Predictions of a model fitted to DFT for materials that may not exist (not simulated directly)

ML-r²SCAN predicts that Sn₅Cu₅Be₁₅Hf₉Y (Immm) has an Im(ε) at 633 nm of 20.
ML-r²SCAN predicts that CaGe₂Ga (P4/mmm) has an Im(ε) at 633 nm of 21.